These calculated values have been blurred a little, so none is exact

{"compound": "monoclinic HfO2", "system": "0 state of interstitial Ni", "method": "approximate r2SCAN", "migration barrier (within the (1 0 0) plane) [eV]": 1.54}
{"compound": "4H-SiC", "system": "C_Si-F_i pair", "method": "approximate HSE06", "remark": "the host may rearrange around C_Si–F_i(+1); C_Si–F_i can rearrange into a lower defect", "energy gain upon C_Si(0) + F_i(+1) → C_Si–F_i(+1) [eV]": 1.07}